Properties predicted by machine learning for known or invented materials:

crystal & space group & case & theory & Tr(κL)/3 of the isotopically pure material at 300 K (BTE, r2SCAN functional) [W/(m·K)] \\
\hline
orthorhombic RuSeS & Fdd2 & - & ML-r2SCAN meta-GGA & 24.1 \\
monoclinic Rb2NiTe4Se12 & C2 & temperature: 300 & ML-r2SCAN+rVV10 & 0.43 \\